All values below are estimates from a machine-learned model of what the named method would give, not calculations or measurements. Some random noise has been added.

System: the complex formed by substitutional La on the Si site and substitutional Y on the Ge site in zinc-blende Si0.5Ge0.5 (F-43m, ordered alloy); functional: ML-HSE; association energy for neutral pair from neutral constituents (energy released on pairing): about 2.41 eV.
At the ML-HSE level, the binding energy of the complex (neutral pair from neutral constituents, positive if bound) for a pair made of an interstitial silver atom and an interstitial iron atom (Ag(i)–Fe(i)) in cassiterite (SnO2) is about 0.3 eV.
Entry for a substitutional magnesium atom in the interfacial region of TaGe<sub>2</sub>/Si(110) (remark: an idealized interface): ML-r²SCAN interfacial segregation energy (energy at the preferred interface site, taking the semiconductor interior as zero) = -3.03 eV.
Going by ML-r2SCAN+rVV10, the relaxed separation work (lower of the values for leaving the impurity on the film or on the substrate) for the interface between Ir(001) and TiO2-terminated BaTiO<sub>3</sub>(001) containing 7.9 atoms of hydrogen per square nanometre (remark: this method failed a lab check: a work of adhesion's change between two substrates) should be about 0.75 J/m².
The relaxed work of separation obtained with ML-r2SCAN+rVV10 for Au(111) in contact with SnO<sub>2</sub>(101) across an interface containing 1.2e15 silicon atoms per square centimetre (remark: this method failed a lab check: a work of adhesion's change between two substrates) is 2.5 J/m².
For the interfacial work of separation of an interface holding carbon at 0.64 monolayer coverage between Ru(0001) and La<sub>2</sub>SiO<sub>5</sub>(-101) (remark: not checked against measurements), ML-r²SCAN yields 0.8 J/m².
If ML-HSE is used for a pair of adjacent defects in 1L-WSe<sub>2</sub> comprising substitutional fluorine on the Se site and the N_Se substitutional defect, the resulting pair binding energy (neutral charge states, negative if unbound) is 1.8 eV.
Turning to a complex of a substitutional nitrogen impurity and boron in an interstitial position in diamond-cubic germanium (Fd-3m, No. 227), the ML-HSE pair binding energy (neutral pair from neutral constituents, positive means attraction) amounts to about 3.7 eV.
If ML-r²SCAN is used for an interstitial nickel atom at the plane of contact between Y<sub>2</sub>Au and Ge(100) (remark: an idealized interface), the resulting interfacial dopant segregation energy is -1.9 eV.
Applied to a defect pair of a Sb atom occupying an O lattice site and a C interstitial (Sb_O–C_i) in rutile O2Sn, ML-HSE gives the pairing energy (neutral defects, isolated defects minus complex) as 0.1 eV.
What does ML-r²SCAN give for the interfacial work of separation of rutile-structured TiO<sub>2</sub>(110) covered first with 1.4e15 carbon atoms per square centimetre and then with Ni(001) (remark: not checked against measurements)? 0.47 J/m².
The ML-r²SCAN work of separation (relaxed, with the impurity staying on whichever surface gives the lower energy) for NiAl(110) in contact with VB(101) across an interface containing fluorine at a coverage of 3/4 ML (remark: not checked against measurements) is about 0.77 J/m².
Result for Ag(001) on corundum-structured In<sub>2</sub>O<sub>3</sub>(0001) with 7.6 aluminum atoms per square nanometre trapped beneath the film (remark: not checked against measurements), ML-r²SCAN level, film-substrate work of separation (including relaxation, with the impurity remaining on the surface where it is more stable): 1.41 J/m².
Note that the ML-HSE stepwise interstitial binding energy for interstitial boron trapped by a single GeV defect in Si (remark: all defects neutral) is about 7.14 eV.
